Estimates, from a fitted model

# ML-estimated band gap [electron volts]; ML-estimated modulus of compression [gigapascals]
Zn0.7Mn2.3O4 | 1.9 174
Ca2Sr0.06Eu0.94CdSe4 | 2.4 51
Mg(AsS2)2 | 2.2 24.8
Ag1.92Cu0.08Se | 0.45 63
Sn0.11Ge0.89Se | 1.1 33.6
LaCr3O6 [Pnma] | 2.7 180
Hg2MgO3 [Pnma] | 2.5 69
Ga3Te1.16Se1.84 | 1.8 33.7